Machine-learning estimates for materials that may not exist

When a (1 0 -1)-oriented Zn8Ge4Sn4BiP15 surface [P1] is calculated with ML-r²SCAN, the γ_surf is 0.79 J/m².